A fitted model's guesses (not first-principles results)

Ba2CoMoO6 in Fm-3m
functional: ML-r2SCAN+U
electron effective mass: 2.08 m_e

Ba$_{10}$SrGe$_2$As$_4$P$_6$ in F$\bar{4}$3m, cubic
functional: ML-r2SCAN+rVV10
electron effective mass: 0.78 m_e

LaAgSn$_2$Te$_4$ in P2/m, monoclinic
functional: ML-r2SCAN+rVV10
electron effective mass: 0.36 m_e

Ag$_2$Np$_2$O$_7$ in P2$_1$/c, monoclinic
functional: ML-r2SCAN
electron effective mass: 4.0 m_e

LiNi2F5 in Cmcm
functional: ML-r2SCAN
electron effective mass: 11.1 m_e

C$_{20}$H$_{28}$Br$_2$N$_8$ in P$\bar{1}$, triclinic
functional: ML-r2SCAN+rVV10
electron effective mass: 5.7 m_e

LiMg3NiO5 in Cm
functional: ML-r2SCAN+U
electron effective mass: 2.20 m_e

ordered MgTe$_{0.8}$Se$_{0.2}$ in P2, monoclinic
functional: ML-r2SCAN+rVV10, without spin-orbit coupling, over all directions
electron effective mass: 0.224 m_e

ordered ZnZr$_{0.5}$Ti$_{0.5}$N$_2$ in P3m1, trigonal
functional: ML-r2SCAN
electron effective mass: 1.52 m_e

CdZnCoF$_6$ in C2/c, monoclinic
functional: ML-r2SCAN+U
electron effective mass: 0.47 m_e

Au$_4$SiSe$_4$ in Pban, orthorhombic
functional: ML-r2SCAN+rVV10
electron effective mass: 0.39 m_e

TiBaN2 in R3
functional: ML-r2SCAN
electron effective mass: 0.98 m_e